ML-RPBE gives the (001) surface of Fe2ReAl (space group P4/mmm) a CO adsorption energy (RPBE) of -1.74 eV.